Please note that all values here are machine-learned estimates of the indicated method's results, not actual calculations or measurements. Some random noise has been added.

For a system consisting of the B_i defect directly beside a single Re atom replacing Al in Al2O3 (C2/m), the ML-predicted HSE06 binding energy (cost of moving the two defects far apart, all species neutral) is 2.5 eV.
Checked the ML-predicted HSE06 defect-pair binding energy for a single Co interstitial adjacent to the Sc_i defect in 4H-SiC (remark: all defects neutral) and got 1.97 eV.
What does ML-predicted HSE06 give for the pair binding energy (energy of the isolated neutral defects minus that of the neutral pair) of the nearest-neighbour pair of the S_i defect and an extra Ag atom between lattice sites in bulk hexagonal BN? 3.8 eV.
With the ML-predicted HSE06 functional, the defect binding energy (pair and separate parts all uncharged, positive means bound) for B at an interstitial site next to an extra Sc atom between lattice sites in rhombohedral LaAlO3 works out to 1.30 eV.
According to ML-predicted HSE06, the neutral-state binding energy for a single N interstitial with Pd occupying one Ga site as its nearest neighbour in GaN (P63mc) equals 1.3 eV.
The ML-predicted HSE06 number for the neutral complex binding energy of the Sn-on-N substitution in the first coordination shell of substitutional C on the O site in Si2N2O is 2.2 eV.
The ML-predicted HSE06 value of the defect-pair binding energy (all species neutral, positive for attraction) for the nearest-neighbour configuration of interstitial Mo and one Cl atom in an interstitial position in bixbyite Y2O3 is about 4.2 eV.
As for the defect formed when an empty S lattice site captures one Sc atom in an interstitial position in bulk 2H-MoS2, the neutral-state binding energy with ML-predicted HSE06 comes out at about 1.2 eV.
In the case of vanadium substituting for Be and H substituting for O in adjacent positions in the wurtzite BeO lattice, the neutral-state binding energy from ML-predicted HSE06 is 3.1 eV.
For the binding energy (separated minus paired, all defects neutral) for a single Ru interstitial directly beside a single Ni interstitial in zinc-blende AlAs, the ML-predicted HSE06 value is 0.7 eV.
